formula & symmetry & system & method & electron work function [eV] \\
\hline
NiPTa$_4$ & I422 & (101) facet & ML-r2SCAN+rVV10 & 4.15 \\
Cd$_2$Re$_6$Zn$_7$Zr$_4$ & R3m & (01$\bar{1}$8) facet & ML-r2SCAN & 4.15 \\
AlPd & Cmmm & (021) surface & ML-r2SCAN & 4.61 \\
SrFe5P3 & Cmcm & (010) surface & ML-r2SCAN & 2.75 \\
PtZn$_2$Zr & C2 & (30$\bar{1}$) facet & ML-r2SCAN & 4.16 \\
SnCo2Al & P4/mmm & (110) surface & ML-r2SCAN & 4.62 \\
ordered CrSe$_{0.5}$Te$_{1.5}$ & Immm & (001) facet & ML-RPBE & 5.09 \\
Co$_3$CuTi$_2$ & P$\bar{1}$ & (121) facet & ML-r2SCAN & 4.45 \\